Surrogate-model predictions

| compound | symmetry | case | method | remark | E(+2/+1) − E_VBM [eV] |
|---|---|---|---|---|---|
| HfO2 | Pca21 | nearest-neighbor pair of Ti in place of one Hf atom and a Ta_Hf substitution | ML-HSE06 | shallow levels aren't counted | 0.38 |